Machine-learning estimates, not calculations

Task: estimate the surrogate HSE06 result for the Si-on-Ga substitution adjacent to Sb on the Zn sublattice in InGaZnO4 (P2/m) (an ordered alloy).
Answer: charge-conserving binding energy for Sb_Zn(+3) + Si_Ga(+1) → Sb_Zn–Si_Ga(+4) -0.83 eV

Task: estimate the ML-estimated HSE06 result for P at an O site next to interstitial H in bixbyite Sc2O3.
Answer: binding energy evaluated at the conduction band's bottom -0.02 eV

Q: What does ML-estimated HSE06 give for a Li_Al substitution next to Zn substituting for Al in α-Al2O3?
A: The binding energy (positive if they attract) (Li_Al(+1) + Zn_Al(0) → Li_Al–Zn_Al(+1)) is 0.43 eV.

Q: What does surrogate hybrid DFT (HSE06) give for a vanadium interstitial next to a Li interstitial in c-elemental silicon?
A: The binding energy (positive if they attract) (between neutral defects) is 0.65 eV.

Q: What does surrogate HSE06 give for F on O's site next to interstitial Co in hexagonal La2O3?
A: The binding energy, neutral complex from neutral partners is 0.64 eV.

Q: What does surrogate HSE06 give for the nearest-neighbour configuration of substitutional As on the O site and the Si vacancy in quartz (SiO2) (P3221)?
A: The pair binding energy (As_O(+1) + v_Si(0) → As_O–v_Si(+1)) is 8.79 eV.

Q: What does ML-predicted HSE06 give for interstitial Cr next to interstitial Mn in HfO2 (Pca21)?
A: The stabilization energy of the pair in Cr_i(+1) + Mn_i(+1) → Cr_i–Mn_i(+2) is 0.38 eV.

Task: estimate the ML-estimated HSE06 result for a nearest-neighbor pair of P at a Sr site and Mg replacing a Ti atom in tetragonal SrTiO3.
Answer: charge-neutral pair binding energy 3.95 eV

Task: estimate the estimated HSE06 result for F on O's site next to S on O's site in cubic In2O3.
Answer: binding energy (positive if they attract) (Fermi level at the conduction band's bottom) 0.17 eV

Q: What does ML-HSE06 give for C on N's site next to In on Al's site in wurtzite AlN?
A: The binding energy with pair and constituents neutral is 0.36 eV.

Q: What does ML-HSE06 give for the Si_As-F_i pair in zinc-blende BAs?
A: The binding energy (attraction positive) for Si_As(-1) + F_i(+1) → Si_As–F_i(0) is 1.19 eV.

Q: What does estimated HSE06 give for titanium replacing a zirconium atom beside sodium on the zirconium site in m-ZrO2?
A: The binding energy (Fermi level at the host's own trapped hole's level) is 0.13 eV.

Task: estimate the ML-predicted HSE06 result for a nearest-neighbor pair of germanium substituting for silicon and substitutional iron on the silicon sublattice in beta-Si3N4.
Answer: binding energy (positive if they attract) (Fermi level at the conduction band's bottom) -1.4 eV

Q: What does surrogate HSE06 give for an extra, interstitial Cu atom beside W at a C site in 4H-SiC (P63mc)?
A: The neutral complex dissociation energy is 1.29 eV.

Task: estimate the estimated HSE06 result for the V_N defect directly beside one Mg atom in place of a host Ga atom in wurtzite GaN.
Answer: binding energy at E_F = the conduction band's bottom 0.83 eV

Q: What does ML-HSE06 give for Al on Ge's site next to F on Ge's site in diamond-cubic Ge (Fd-3m)?
A: The equilibrium binding energy at the valence band's top is 1.75 eV.

Task: estimate the surrogate HSE06 result for tantalum replacing a molybdenum atom beside tantalum on the molybdenum site in 2H-MoS2.
Answer: pair binding energy for a Fermi level at mid-gap -0.54 eV

Q: What does surrogate HSE06 give for boron substituting for silicon next to a chlorine interstitial in orthorhombic Si2N2O?
A: The binding energy, neutral complex from neutral partners is 3.37 eV.

Task: estimate the estimated HSE06 result for a hydrogen interstitial beside titanium at a tungsten site in 2H-WSe2.
Answer: binding energy associated with Ti_W(-1) + H_i(+1) → Ti_W–H_i(0) 0.65 eV

Task: estimate the estimated HSE06 result for Nb on Ga's site next to interstitial Li in zinc-blende GaSb (F-43m).
Answer: binding energy of the +1 complex 0.11 eV

Q: What does ML-estimated HSE06 give for N on the O sublattice immediately neighbouring Ni occupying one Ga site in monoclinic Ga2O3?
A: The complex binding energy, N_O(+2) + Ni_Ga(+1) → N_O–Ni_Ga(+3) is 1.59 eV.

Q: What does surrogate HSE06 give for the O monovacancy in the first coordination shell of an extra Co atom between lattice sites in rutile SnO2?
A: The binding energy for v_O(+1) + Co_i(+1) → v_O–Co_i(+2) is 0.48 eV.

Q: What does estimated HSE06 give for a P_Hf substitution paired with a Na_i interstitial in Hf0.5Zr0.5O2 in hafnia's polar orthorhombic form, with Hf and Zr in alternate (001) planes?
A: The binding energy (attraction positive) for P_Hf(-1) + Na_i(+1) → P_Hf–Na_i(0) is 0.86 eV.

Task: estimate the ML-estimated HSE06 result for Ag on the In sublattice paired with Mo on the In sublattice at nearest-neighbour distance in zinc-blende InP.
Answer: stabilization energy of the pair in Ag_In(-1) + Mo_In(+1) → Ag_In–Mo_In(0) 1.01 eV

Task: estimate the surrogate HSE06 result for Na on W's site next to Sn on W's site in 2H-WS2 (P63/mmc).
Answer: binding energy (positive if they attract) (Na_W(-1) + Sn_W(0) + h⁺ → Na_W–Sn_W(0)) 0.89 eV

Task: estimate the estimated HSE06 result for a nearest-neighbor pair of F replacing an O atom and Ba substituting for Cu in cuprite Cu2O.
Answer: binding energy of the +1 complex 0.62 eV

Q: What does ML-HSE06 give for Mo on the In site paired with the As vacancy in CuAu-I ordered InGaAs2 (an ordered alloy)?
A: The fixed-charge binding energy (q = +1) is 0.31 eV.

Q: What does ML-HSE06 give for lanthanum at a zinc site next to nitrogen replacing an oxygen atom in wurtzite ZnO?
A: The binding energy of the +4 complex is -1.16 eV.

Q: What does ML-HSE06 give for B in place of one Zn atom next to Nb on the Zn site in zinc-blende ZnS?
A: The binding energy with the Fermi level at the conduction band's bottom is 0.29 eV.

Q: What does surrogate HSE06 give for a F_i interstitial beside Cu at a Sn site in tetragonal SnO?
A: The binding energy with pair and constituents neutral is 0.66 eV.